Neural-network predictions (not first-principles results)

When Fm-3m NaBr(110) on Pnma CaMnO3(010) is calculated with ML-r2SCAN+rVV10 (remark: this method failed a lab check), the work of separation is 0.9 J/m².
When orthorhombic TiSi (001) on cubic ZnS (100), fit 2 is calculated with ML-r2SCAN+rVV10 (remark: this method failed a lab check), the work of separation is 1.5 J/m².
We ran ML-r2SCAN+rVV10 on Pm-3m ScPt(111) on P63mc AlN(10-10) (remark: this method failed a lab check) and found that its work of separation is 2.4 J/m².
When Cmcm TiSi2(001) on I4/mmm Ba2ZrO4(001) is calculated with ML-r2SCAN+rVV10 (remark: this method failed a lab check), the work of separation is 1.1 J/m².
When orthorhombic Zr₂Se (010) on trigonal Nd₂O₂Se (011̄1) is calculated with ML-r2SCAN+rVV10 (remark: this method failed a lab check), the work of separation is 1.5 J/m².
We ran ML-r2SCAN+rVV10 on cubic KTaO₃ (110) on orthorhombic Nb₂B₃ (010) (remark: this method failed a lab check) and found that its work of separation is 2.1 J/m².
When cubic K₂Se (111) on rhombohedral Al₂O₃ (0001), fit 2 is calculated with ML-r2SCAN+rVV10 (remark: this method failed a lab check), the work of separation is 1.2 J/m².
When orthorhombic V₆Si₅ (110) on trigonal Ge₂As₂Te₅ (0001) is calculated with ML-r2SCAN+rVV10 (remark: this method failed a lab check), the work of separation is 1.4 J/m².